- BiGaO3 in P63/mmc, (10-11) surface, from the bulk band edges: ML-HSE06 E_vac − E_VBM 5.75 eV
- GeAs4Te7 in P-3m1, (01-13) surface, from the bulk band edges: ML-HSE06 E_vac − E_VBM 4.70 eV
- ordered Cs0.375K0.375Rb0.125Na1.125SeO3 in P1, (10-1) surface, from the bulk band edges: ML-r2SCAN+rVV10 E_vac − E_VBM 4.79 eV
- mercury dibromide (HgBr2) in Fm-3m, (111) surface, from the bulk band edges: ML-r2SCAN E_vac − E_VBM 7.09 eV
- ordered K0.5Li0.5F in C2/c, (001) surface, from the bulk band edges: ML-r2SCAN E_vac − E_VBM 7.47 eV
- SnIn2MgP4 in I-42m, (101) surface, from the bulk band edges: ML-r2SCAN+rVV10 E_vac − E_VBM 5.23 eV
- SbSe2 in C2/m, (20-3) surface, from the bulk band edges: ML-HSE06 E_vac − E_VBM 5.34 eV
- UGaSrO5 in C2/c, (110) surface, from the bulk band edges: ML-HSE06 E_vac − E_VBM 6.13 eV
- RuAg3O4 in P-1, (001) surface, from the bulk band edges: ML-r2SCAN E_vac − E_VBM 5.35 eV
- CsAuO in I4/mmm, (001) surface, from the bulk band edges: ML-r2SCAN E_vac − E_VBM 3.57 eV
- Po2SeO3 in Aem2, (311) surface, from the bulk band edges: ML-r2SCAN+rVV10 E_vac − E_VBM 5.22 eV
- ThPdSe2 in P3m1, (0001) surface, from the bulk band edges: ML-HSE06 E_vac − E_VBM 5.98 eV
- SiSe2S6 in C2/m, (10-1) surface, from the bulk band edges: ML-r2SCAN+rVV10 E_vac − E_VBM 5.91 eV
- ThLa2S5 in Pnma, (111) surface, from the bulk band edges: ML-HSE06 E_vac − E_VBM 5.70 eV
- RaZrAs2O8 in P321, (10-10) surface, from the bulk band edges: ML-HSE06 E_vac − E_VBM 9.29 eV
- HgRb2I4 in P21/m, (10-1) surface, from the bulk band edges: ML-r2SCAN+rVV10 E_vac − E_VBM 5.50 eV